Estimates from a network trained on simulations for real and hypothetical materials.

compound & theory & remark & conduction band offset (barrier for electrons) [eV] \\
\hline
Sm2O3 gate dielectric on Ge7Sn & ML-r2SCAN with hybrid band edges & a learned potential made the glass; this method failed a lab check; 4f levels left out & 2.71 \\
Ga2Sr2O5 gate dielectric on 4H-SiC & ML-r2SCAN with hybrid band edges & a learned potential made the glass; this method failed a lab check & -0.33 \\
Tm0.9Nb0.1O1.6 gate dielectric on Si & ML-r2SCAN with hybrid band edges & a learned potential made the glass; this method failed a lab check; 4f levels left out & 1.48 \\
amorphous Al0.6Ho0.4O1.5 on GaN & ML-r2SCAN with hybrid band edges & a learned potential made the glass; this method failed a lab check; 4f levels left out & 2.03 \\
amorphous Mg1O0.61N0.26 on GaN & ML-r2SCAN with hybrid band edges & a learned potential made the glass; this method failed a lab check & -0.05 \\
Si0.7Sn0.3O2 gate dielectric on GaN & ML-r2SCAN with hybrid band edges & a learned potential made the glass; this method failed a lab check & 1.14 \\
Al0.7Sc0.3O1.29N0.14 gate dielectric on 4H-SiC & ML-r2SCAN with hybrid band edges & a learned potential made the glass; this method failed a lab check & 0.99 \\
Hf0.9Ba0.1O1.9 gate dielectric on WS2 monolayer & ML-r2SCAN with hybrid band edges & a learned potential made the glass; this method failed a lab check & 2.37 \\
Al0.7Hf0.3O1.65 gate dielectric on Si3Ge & ML-r2SCAN with hybrid band edges & a learned potential made the glass; this method failed a lab check & 1.95 \\
La2Te3 gate dielectric on Si & ML-r2SCAN with hybrid band edges & a learned potential made the glass; this method failed a lab check & 1.27 \\
Zr0.8Sr0.2O1.1N0.47 gate dielectric on GaN & ML-r2SCAN with hybrid band edges & a learned potential made the glass; this method failed a lab check & 1.13 \\
Dy0.6Hf0.4O1.7 gate dielectric on SiGe3 & ML-r2SCAN with hybrid band edges & a learned potential made the glass; this method failed a lab check; 4f levels left out & 2.38 \\
amorphous Al0.7La0.3O1.5 on GaN & ML-r2SCAN with hybrid band edges & a learned potential made the glass; this method failed a lab check & 2.28 \\
Mg0.8Si0.2O1.2 gate dielectric on 4H-SiC & ML-r2SCAN with hybrid band edges & a learned potential made the glass; this method failed a lab check & 0.67 \\
amorphous B2O3 on Si & ML-r2SCAN with hybrid band edges & a learned potential made the glass; this method failed a lab check & 3.71 \\
Ta0.9Be0.1O2.01N0.22 gate dielectric on MoSe2 monolayer & ML-r2SCAN with hybrid band edges & a learned potential made the glass; this method failed a lab check & 0.59 \\
In0.5Ta0.5O1.71N0.19 gate dielectric on GaN & ML-r2SCAN with hybrid band edges & a learned potential made the glass; this method failed a lab check & 0.22 \\
Sm0.9Ga0.1O1.5 gate dielectric on WS2 monolayer & ML-r2SCAN with hybrid band edges & a learned potential made the glass; this method failed a lab check; 4f levels left out & 2.85 \\
Mg0.8Be0.2O gate dielectric on 4H-SiC & ML-r2SCAN with hybrid band edges & a learned potential made the glass; this method failed a lab check & 0.17 \\
Al0.9Hf0.1N1.03 gate dielectric on InAlAs2 & ML-r2SCAN with hybrid band edges & a learned potential made the glass; this method failed a lab check & 0.99 \\
amorphous Ga0.9Al0.1O1.5 on monolayer WS2 & ML-r2SCAN with hybrid band edges & a learned potential made the glass; this method failed a lab check & -0.14 \\
amorphous Ti0.7Nb0.3O2.15 on monolayer MoS2 & ML-r2SCAN with hybrid band edges & a learned potential made the glass; this method failed a lab check & 0.43 \\
Sc0.6La0.4O1.5 gate dielectric on WSe2 monolayer & ML-r2SCAN with hybrid band edges & a learned potential made the glass; this method failed a lab check & 2.78 \\
La0.6Hf0.4O1.46N0.16 gate dielectric on WS2 monolayer & ML-r2SCAN with hybrid band edges & a learned potential made the glass; this method failed a lab check & 3.03 \\
Y0.7Zr0.3O1.65 gate dielectric on 4H-SiC & ML-r2SCAN with hybrid band edges & a learned potential made the glass; this method failed a lab check & 0.16 \\
amorphous HfO2 on SiGe & ML-r2SCAN with hybrid band edges & a learned potential made the glass; this method failed a lab check & 2.03 \\
amorphous Ti0.8Dy0.2O1.9 on InGaAs2 & ML-r2SCAN with hybrid band edges & a learned potential made the glass; this method failed a lab check; 4f levels left out & 1.62 \\
Tb0.9Sr0.1Te1.45 gate dielectric on GaN & ML-r2SCAN with hybrid band edges & a learned potential made the glass; this method failed a lab check; 4f levels left out & 0.96 \\
Hf0.7Pb0.3O2 gate dielectric on InGaAs2 & ML-r2SCAN with hybrid band edges & a learned potential made the glass; this method failed a lab check & 2.02 \\
Hf0.9Sc0.1O1.95 gate dielectric on InGaSb2 & ML-r2SCAN with hybrid band edges & a learned potential made the glass; this method failed a lab check & 2.97 \\
amorphous Ta0.9La0.1O1.75N0.44 on InGaAs2 & ML-r2SCAN with hybrid band edges & a learned potential made the glass; this method failed a lab check & 1.74 \\
Y2O3 gate dielectric on Ge & ML-r2SCAN with hybrid band edges & a learned potential made the glass; this method failed a lab check & 2.40 \\